Neural-network predictions for real and hypothetical materials (not first-principles results).

glassy 49.7TeO2-13In2O3-23.7TiO2-13.6SrO (mol%)
functional: ML-r²SCAN+rVV10
remark: a learned potential made the glass
density: 5.31 g/cm³

Mg(0001) on NbB(111) (CrB structure)
functional: ML-r²SCAN+rVV10
remark: this method failed a lab check
work of separation: 2.39 J/m²

lanthanum(III) molybdate (La2Mo3O12) (space group P-421m)
functional: ML-r²SCAN+rVV10
mean lattice thermal conductivity with one isotope of each element at 300 K by the Boltzmann equation in r2SCAN: 1.14 W/(m K)

Mg0.375Zn0.625O/In0.3125Al0.6875N interface (substrate: GaN(0001))
functional: ML-HSE06 + spin-orbit coupling
remark: this method failed a lab check
electron barrier from the first layer into the second: -0.37 eV